- ThLa2O in No. 194: ML-r²SCAN ρλ product along the least favorable axis 17.2 ×10⁻¹⁶ Ω m²
- Sc3NiAu2 in R-3m: ML-r²SCAN solar absorptance of an opaque sample 42.3 %